Q: What does ML-DFT (r2SCAN) give for triclinic K₃CoF₈ (potassium cobalt fluoride) (#1)?
A: The CBM effective mass is 20.2 m_0.

Task: estimate the ML-r²SCAN+rVV10 result for trigonal SrHf(BO₃)₂ (#163).
Answer: CBM effective mass 1.42 m_0

Task: estimate the ML-r²SCAN+rVV10 result for tetragonal CaNd₂Te₄ (calcium neodymium telluride) (#122).
Answer: CBM effective mass 0.59 m_0

Q: What does ML-r²SCAN+rVV10 give for monoclinic KZrPS₅ (#12)?
A: The CBM effective mass is 1.62 m_0.

Q: What does ML-r²SCAN+rVV10 give for Mg3AlSb3 (Pnma)?
A: The CBM effective mass is 0.273 m_0.

Task: estimate the ML-r²SCAN+rVV10 result for rhombohedral TeSe₂O₆ (#146).
Answer: CBM effective mass 0.78 m_0

Task: estimate the ML-DFT (r2SCAN) result for Li7CoPo3S11 (P213).
Answer: CBM effective mass 5.7 m_0

Q: What does ML-r²SCAN+rVV10 give for trigonal Al₂Si₉C₉O₄ (#156)?
A: The CBM effective mass is 0.48 m_0.

Q: What does ML-DFT (r2SCAN) give for monoclinic Sn₂CdPuO₆ (tin cadmium plutonium oxide) (#12)?
A: The CBM effective mass is 11.3 m_0.

Q: What does ML-r²SCAN+rVV10 give for triclinic Tl₄Nb₂S₁₁ (thallium niobium sulfide) (#2)?
A: The CBM effective mass is 2.8 m_0.

Q: What does ML-r²SCAN+rVV10 give for Al4PN3 (P-43m)?
A: The CBM effective mass is 0.33 m_0.

Task: estimate the ML-r²SCAN+rVV10 result for trigonal HgSb₂Se₄ (#143).
Answer: CBM effective mass 0.42 m_0

Q: What does ML-DFT (r2SCAN) give for orthorhombic Cr₂HfF₁₁ (chromium hafnium fluoride) (#72)?
A: The CBM effective mass is 8.5 m_0.

Q: What does ML-r²SCAN+U give for tetragonal InCrTaO₆ (indium chromium tantalum oxide) (#102)?
A: The CBM effective mass is 5.8 m_0.

Q: What does ML-r²SCAN+rVV10 give for monoclinic Na₂GeBr₄ (#12)?
A: The CBM effective mass is 0.55 m_0.

Task: estimate the ML-DFT (r2SCAN) result for rhombohedral As₂Se₂S (#160).
Answer: CBM effective mass 0.212 m_0